Calculated results with some random noise added

[approximate r2SCAN] zinc-blende ZnTe, Be_int, q = +2: energy barrier for diffusion (excluding formation) (in all three dimensions) = 0.92 eV
[approximate r2SCAN] HfO2 (hafnium dioxide) [P21/c, no. 14], interstitial vanadium diffusion, monoclinic, doubly positive, unpaired electrons: 3: migration barrier (along [1 0 1]) = 1.91 eV
[approximate r2SCAN] TiO2 [P42/mnm], interstitially diffusing Ni [+2], rutile, unpaired electrons: 2 (remark: By the program's test, r2SCAN's top is a crossing of two electronic states, and not a smooth saddle): migration enthalpy (along [0 0 1]) = 1.11 eV